Crystal; Symmetry; Method; Abbe number
trigonal RbNaGeF6; No. 149; ML-r2SCAN shifted to the HSE06 gap; 105
monoclinic ZrSc2TiO7; No. 12; ML-r2SCAN shifted to the HSE06 gap with spin–orbit coupling; 28.5
tetragonal Li2AcBSe4; No. 121; ML-r2SCAN shifted to the HSE06 gap; 15.8
trigonal ZnSO4; No. 152; ML-r2SCAN+U shifted to the HSE06 gap; 77